formula	theory	remark	result
interface of Ca0.5Sr0.5ZrO3 with SrSnO3 on SrGeO3(001)	an ML model of a dielectric-dependent hybrid+SOC	this method failed a lab check	conduction band offset ΔEc (positive if lower in Sr0.5Ca0.5ZrO3) -1.4 eV
amorphous AlTmO3 on Ge	ML-r2SCAN with hybrid band edges	a learned potential made the glass; this method failed a lab check; 4f levels left out	electron barrier height 2.9 eV